Calculated results with some random noise added

We ran approximate HSE06 on silicon at a hafnium site next to a tantalum atom occupying a hafnium site in polar orthorhombic HfO2 and found that its charge-conserving binding energy for Si_Hf(0) + Ta_Hf(+1) → Si_Hf–Ta_Hf(+1) is -0.42 eV.